Estimates, from a fitted model

Each compound, then its ML-estimated formation enthalpy [eV/atom]
Tl(LiTe)2 | -0.74
PdN | 0.27
EuMg | -0.15
LiH2F3 | -2.20
BiSe0.34S0.66I | -0.39
SrCl2O2 | -1.46
B5Pd6 | -0.23
SSbCl3F6 | -1.54
hexagonal CsYbF4 [P-6, no. 174] | -3.87
Sr3As0.8B1.2O2.76 | -2.54
CeO | -3.16
LaNiCl | -1.39
orthorhombic Zr4S3 [Pnma, no. 62] | -1.54
AgO2 | 0.08
C3O8 | -0.36
Yb3Hg2 | -0.50
Ir2I6 | -0.22
PCl4 | -0.76
Hf3Pd2Br16 | -1.30
Cu4Re6S11 | -0.50
KYb3O5 | -3.37
BiS0.9Se0.1I | -0.40
TmMg3 | -0.09
DySe2 | -1.73
BaZn(CO3)2 | -2.12
V3.27Ge0.73 | -0.28
VAg3 | 0.14
SGa3 | -0.38
TeIn4 | -0.15
NbAl0.83Cu1.17 | -0.28
Ge0.68P0.32 | -0.07
Cs2AgLuCl6 | -2.18